# Learned estimates of DFT results for real and hypothetical materials

## CaLuScZrS6 [C2]
ML-r²SCAN results
hole eff. mass: 0.80 m0

## Rb9Mg12Sc2Sb3As10 [R-3]
ML-r2SCAN+rVV10 results
hole eff. mass: 1.26 m0

## MgMnCrO6 [P42nm]
ML-r2SCAN+U results
hole eff. mass: 2.85 m0

## RaCuFeF7 [Pm-3m]
ML-r2SCAN+U results
hole eff. mass: 2.03 m0

## NaSr2Gd2AsS4 [C2/m], carriers: holes
ML-HSE06 with spin-orbit coupling where it matters, averaged at 300 K, over all directions results
avg. m_h* at the HSE06 level: 0.55 m0

## SiSe4 [P-4]
ML-r2SCAN+rVV10, without spin-orbit coupling, averaged at 300 K, over all directions results
average hole effective mass: 1.45 m0

## NdSBr [P21/c]
ML-r2SCAN+rVV10 results
hole eff. mass: 1.11 m0

## BaLa2O4 [Pnma]
ML-r²SCAN results
hole eff. mass: 3.9 m0

## C7H5NO3Mo [P21/c]
ML-r2SCAN+rVV10 results
hole eff. mass: 7.5 m0

## La3ScSe6 [R-3]
ML-r²SCAN results
hole eff. mass: 1.78 m0

## SrHfTe3 [C2]
ML-r2SCAN+rVV10 results
hole eff. mass: 0.42 m0

## C5H5AgO4 [C2/c]
ML-r2SCAN+rVV10 results
hole eff. mass: 5.3 m0

## H10C24N3O6F5 [Pm]
ML-r2SCAN+rVV10 results
hole eff. mass: 5.1 m0

## Al2V5FeGe4O24 [Cc]
ML-r2SCAN+U+rVV10 results
hole eff. mass: 22.5 m0

## Cs3TlSe3 [Fmm2]
ML-r2SCAN+rVV10 results
hole eff. mass: 3.7 m0

## HfAl2O5 [C2/c]
ML-r²SCAN results
hole eff. mass: 2.35 m0

## Rb2CoF5 [Pmmm]
ML-r2SCAN+U results
hole eff. mass: 25.2 m0

## GeSi2Se6 [Ibam]
ML-r2SCAN+rVV10 results
hole eff. mass: 1.33 m0

## BaW(PO4)2 [C2/m]
ML-r2SCAN+U results
hole eff. mass: 9.1 m0

## Ho2Te4O11 [C2/c]
ML-r²SCAN results
hole eff. mass: 2.28 m0

## KOH·4H2O [P212121]
ML-r2SCAN+rVV10 results
hole eff. mass: 22.9 m0

## Cu2HfO4 [Imma]
ML-r2SCAN+U results
hole eff. mass: 2.30 m0

## Li2Mg2NpRuO6 [P1]
ML-r2SCAN+rVV10 results
hole eff. mass: 5.9 m0

## SrAg2PdF6 [P21/c]
ML-r2SCAN+U results
hole eff. mass: 6.1 m0